Surrogate-model predictions

When a face-centered cubic Pt(100)/hexagonal MoSe2(0001) junction is calculated with estimated r2SCAN+rVV10 (remark: this method failed a lab check: work of separation), the ideal work of separation (W_sep) is 1.5 J m-2. We ran estimated r2SCAN+rVV10 on a cubic LaTe(100)/cubic BaSnO3(100) junction (remark: this method failed a lab check: work of separation) and found that its ideal work of separation (W_sep) is 2.4 J m-2. When a tetragonal LuVO4(100)/trigonal PtS2(0001) junction is calculated with estimated r2SCAN+rVV10, the ideal work of separation (W_sep) is 0.4 J m-2. We ran estimated r2SCAN+rVV10 on Cmcm TiSi2(010) on R-3m MgCN2(01-12) (remark: this method failed a lab check: work of separation) and found that its ideal work of separation (W_sep) is 1 J m-2. When a Co2Si-type Ni2Ge(001)/cubic ZrIr3(100) junction is calculated with estimated r2SCAN+rVV10, the ideal work of separation (W_sep) is 4.5 J m-2. When an orthorhombic PdS2(001)/PuBr3-type DyCl3(001) junction is calculated with estimated r2SCAN+rVV10, the ideal work of separation (W_sep) is 0.2 J m-2. When an Al3Sc(111)/SrMoO3(110) stack is calculated with estimated r2SCAN+rVV10 (remark: this method has passed no lab check, and failed one on pairs that react), the separation work is 1.9 J m-2. We ran estimated r2SCAN+rVV10 on P63/mmc La(0001) on Pm-3m RuAl(111) and found that its ideal work of separation (W_sep) is 4.4 J m-2. When Pmmn Ag3Sn(001) on I41/amd YPO4(100) is calculated with estimated r2SCAN+rVV10 (remark: this method failed a lab check: work of separation), the ideal work of separation (W_sep) is 0.5 J m-2. When a tetragonal AlInP2(001) [zincblende (100)]/tetragonal ZnP2(001) junction is calculated with estimated r2SCAN+rVV10, the ideal work of separation (W_sep) is 0.8 J m-2. When a β-DyH2(111)/rhombohedral Ni3C(11-23) junction is calculated with estimated r2SCAN+rVV10, the ideal work of separation (W_sep) is 2.9 J m-2. When I4/mmm SrGa4(103) on Pm-3m NbO(100) is calculated with estimated r2SCAN+rVV10, the ideal work of separation (W_sep) is 2.4 J m-2. When a hexagonal SrPd5(11-21)/rhombohedral La2GeI2(0001) junction is calculated with estimated r2SCAN+rVV10 (remark: this method failed a lab check: work of separation), the ideal work of separation (W_sep) is 0.7 J m-2. We ran estimated r2SCAN+rVV10 on an AgMg(110)/Nb-terminated Nb2AlC(0001) stack (remark: this method has passed no lab check, and failed one on pairs that react) and found that its separation work is 3.3 J m-2. When a tetragonal CaHI(001)/tetragonal Ga2AsP(100) [zincblende (110)] junction is calculated with estimated r2SCAN+rVV10, the ideal work of separation (W_sep) is 0.2 J m-2. When a hexagonal Tm(0001)/tetragonal LuVO4(100) junction is calculated with estimated r2SCAN+rVV10 (remark: this method failed a lab check: work of separation), the ideal work of separation (W_sep) is 2.6 J m-2. When a cubic AlP(110)/tetragonal ZnSiAs2(100) junction is calculated with estimated r2SCAN+rVV10, the ideal work of separation (W_sep) is 0.7 J m-2. We ran estimated r2SCAN+rVV10 on I-4 Ti3Ge(110) on Fm-3m Na2Te(111) (remark: this method failed a lab check: work of separation) and found that its ideal work of separation (W_sep) is 0.7 J m-2. We ran estimated r2SCAN+rVV10 on a hexagonal Mg(10-10)/cubic CoSi(100) junction and found that its ideal work of separation (W_sep) is 2.2 J m-2. When a cubic SrMg(110)/MAX-phase V2GaC(10-10) junction is calculated with estimated r2SCAN+rVV10, the ideal work of separation (W_sep) is 1.6 J m-2. When Fddd RuGa2(001) on F-43m ZnSe(111)A is calculated with estimated r2SCAN+rVV10, the ideal work of separation (W_sep) is 1 J m-2. When a trigonal Nd2O2Se(0001)/trigonal Pr2O2S(0001) junction is calculated with estimated r2SCAN+rVV10, the ideal work of separation (W_sep) is 2 J m-2. When P-3m1 Ni2In3(0001) on P-3m1 TiTe2(0001) is calculated with estimated r2SCAN+rVV10, the ideal work of separation (W_sep) is 0.7 J m-2. When a 3C-Ag(110)/orthorhombic P(010) junction is calculated with estimated r2SCAN+rVV10 (remark: this method failed a lab check: work of separation), the ideal work of separation (W_sep) is 1 J m-2. When a trigonal CaMg2As2(0001)/anti-K2NiF4-type Ca4P2O(001) junction is calculated with estimated r2SCAN+rVV10, the ideal work of separation (W_sep) is 0.9 J m-2. When a monoclinic InTaO4(110)/B3 AlSb(110) junction is calculated with estimated r2SCAN+rVV10, the ideal work of separation (W_sep) is 1.1 J m-2. When R3m MoS2(0001) on I-42m Cu2CdSiTe4(103) is calculated with estimated r2SCAN+rVV10, the ideal work of separation (W_sep) is 0.3 J m-2. We ran estimated r2SCAN+rVV10 on a cubic MgPd(110)/rhombohedral RbErS2(0001) junction (remark: this method failed a lab check: work of separation) and found that its ideal work of separation (W_sep) is 0.3 J m-2. We ran estimated r2SCAN+rVV10 on a rhombohedral KNdS2(10-14)/cubic BaF2(110) junction and found that its ideal work of separation (W_sep) is 0.6 J m-2. We ran estimated r2SCAN+rVV10 on a cubic GaN(100)/B1 LuN(100) junction and found that its ideal work of separation (W_sep) is 2.5 J m-2. When a tetragonal NbAs(103)/monoclinic Nb2O5(001) junction is calculated with estimated r2SCAN+rVV10 (remark: this method failed a lab check: work of separation), the ideal work of separation (W_sep) is 0.6 J m-2. We ran estimated r2SCAN+rVV10 on a cubic LaTe(100)/orthorhombic antiperovskite Ba3GeO(010) junction (remark: this method failed a lab check: work of separation) and found that its ideal work of separation (W_sep) is 0.6 J m-2.